Output of a DFT surrogate (not calculations):

Within ML-r2SCAN, V2Cu14Sn7Ge2Ru3 [#147] (at 300 K) is found to have a median speed of heat-carrying phonons of 2.12 km/s.
Mn4AuMg5 [#123] was studied in ML-r2SCAN, where its N(E_F) equals 0.479 per eV per atom.